amorphous silicon zirconium boron aluminum oxynitride (Si0.74Zr0.12B0.09Al0.05O0.985N0.63) / ML-r2SCAN with HSE06's shift (remark: a learned potential made the glass; this method failed a lab check) / estimated Tauc gap: 4.02 eV
amorphous Al93Te7 oxide / ML-r2SCAN with HSE06's shift (remark: a learned potential made the glass; this method failed a lab check) / estimated Tauc gap: 4.86 eV
a-LaAlOx (La:Al = 69:31) / ML-r2SCAN with HSE06's shift (remark: a learned potential made the glass; this method failed a lab check) / estimated Tauc gap: 5.29 eV
amorphous zirconium lanthanum hafnium oxynitride (Zr0.7La0.21Hf0.09O0.795N0.734) / ML-r2SCAN with HSE06's shift (remark: a learned potential made the glass; this method failed a lab check) / estimated Tauc gap: 3.05 eV
a-In–Ge–Te–S (11 at.% In, 28 at.% Ge, 31 at.% Te and 30 at.% S) / ML-r2SCAN with HSE06's shift (remark: a learned potential made the glass; this method failed a lab check) / estimated Tauc gap: 0.81 eV
a-SrAlOx (Sr:Al = 81:19) / ML-r2SCAN with HSE06's shift (remark: a learned potential made the glass; this method failed a lab check) / estimated Tauc gap: 4.08 eV
amorphous zinc indium zirconium oxynitride (Zn0.49In0.34Zr0.17O0.771N0.38) / ML-r2SCAN with HSE06's shift (remark: a learned potential made the glass; this method failed a lab check) / estimated Tauc gap: 2.19 eV
amorphous Si77Co23 oxynitride with 64% N / ML-r2SCAN with HSE06's shift (remark: a learned potential made the glass; this method failed a lab check) / estimated Tauc gap: 3.79 eV
amorphous Mg71Si21La8 oxide / ML-r2SCAN with HSE06's shift (remark: a learned potential made the glass; this method failed a lab check) / estimated Tauc gap: 5.53 eV
a-W0.71Ti0.29Ox / ML-r2SCAN with HSE06's shift (remark: a learned potential made the glass; this method failed a lab check) / estimated Tauc gap: 4.02 eV
a-In–P–Te (4 at.% In, 19 at.% P and 77 at.% Te) / ML-r2SCAN with HSE06's shift (remark: a learned potential made the glass; this method failed a lab check) / estimated Tauc gap: 0.57 eV
amorphous silicon hafnium boron oxynitride (Si0.4Hf0.31B0.29O0.621N0.823) / ML-r2SCAN with HSE06's shift (remark: a learned potential made the glass; this method failed a lab check) / estimated Tauc gap: 3.94 eV
a-Al0.75Mg0.19Si0.06Ox / ML-r2SCAN with HSE06's shift (remark: a learned potential made the glass; this method failed a lab check) / estimated Tauc gap: 5.35 eV
amorphous Ga43Al29Si28 oxide / ML-r2SCAN with HSE06's shift (remark: a learned potential made the glass; this method failed a lab check) / estimated Tauc gap: 4.41 eV
a-Hf0.62Sc0.21Ti0.17Ox / ML-r2SCAN with HSE06's shift (remark: a learned potential made the glass; this method failed a lab check) / estimated Tauc gap: 4.39 eV
a-Ta0.63Al0.3Hf0.07Ox / ML-r2SCAN with HSE06's shift (remark: a learned potential made the glass; this method failed a lab check) / estimated Tauc gap: 4.81 eV
a-Al0.6Lu0.28Pb0.12Ox / ML-r2SCAN with HSE06's shift (remark: a learned potential made the glass; this method failed a lab check) / estimated Tauc gap: 4.28 eV
a-B–Te–S (19 at.% B, 75 at.% Te and 6 at.% S) / ML-r2SCAN with HSE06's shift (remark: a learned potential made the glass; this method failed a lab check) / estimated Tauc gap: 0.78 eV
a-Ga0.66P0.34Ox / ML-r2SCAN with HSE06's shift (remark: a learned potential made the glass; this method failed a lab check) / estimated Tauc gap: 4.73 eV
a-Ge–Sb–Te (39 at.% Ge, 13 at.% Sb and 48 at.% Te) / ML-r2SCAN with HSE06's shift (remark: a learned potential made the glass; this method failed a lab check) / estimated Tauc gap: 0.37 eV
amorphous La10As8Si82 / ML-r2SCAN with HSE06's shift (remark: a learned potential made the glass; this method failed a lab check) / estimated Tauc gap: 1.42 eV
a-As–Te–Se (30 at.% As, 23 at.% Te and 47 at.% Se) / ML-r2SCAN with HSE06's shift (remark: a learned potential made the glass; this method failed a lab check) / estimated Tauc gap: 1.11 eV
a-Hf0.56Al0.37Ti0.07Ox / ML-r2SCAN with HSE06's shift (remark: a learned potential made the glass; this method failed a lab check) / estimated Tauc gap: 4.41 eV
amorphous aluminum silicon oxynitride (Al0.8Si0.2O1.204N0.264) / ML-r2SCAN with HSE06's shift (remark: a learned potential made the glass; this method failed a lab check) / estimated Tauc gap: 5.24 eV
a-BInAlOx (B:In:Al = 54:37:9) / ML-r2SCAN with HSE06's shift (remark: a learned potential made the glass; this method failed a lab check) / estimated Tauc gap: 4.01 eV
a-Zn0.55La0.45Ox / ML-r2SCAN with HSE06's shift (remark: a learned potential made the glass; this method failed a lab check) / estimated Tauc gap: 3.71 eV
a-Ge–As–S (10 at.% Ge, 57 at.% As and 33 at.% S) / ML-r2SCAN with HSE06's shift (remark: a learned potential made the glass; this method failed a lab check) / estimated Tauc gap: 1.34 eV
a-Y0.53Hf0.47Ox / ML-r2SCAN with HSE06's shift (remark: a learned potential made the glass; this method failed a lab check) / estimated Tauc gap: 5.47 eV
a-Y0.59Hf0.22W0.19Ox / ML-r2SCAN with HSE06's shift (remark: a learned potential made the glass; this method failed a lab check) / estimated Tauc gap: 4.34 eV
a-B0.54Mg0.41Si0.05Ox / ML-r2SCAN with HSE06's shift (remark: a learned potential made the glass; this method failed a lab check) / estimated Tauc gap: 6.59 eV
amorphous La49Ti28Hf23 oxide / ML-r2SCAN with HSE06's shift (remark: a learned potential made the glass; this method failed a lab check) / estimated Tauc gap: 4.64 eV
a-P–Te–Se (11 at.% P, 37 at.% Te and 52 at.% Se) / ML-r2SCAN with HSE06's shift (remark: a learned potential made the glass; this method failed a lab check) / estimated Tauc gap: 0.85 eV